CaNiTaTi (P4mm) / ML-DFT (r2SCAN) / lowest plasmon excitation energy: 13.4 eV
La2SrTe8Y5 (Cm) / ML-r2SCAN+rVV10 / lowest plasmon excitation energy: 14.1 eV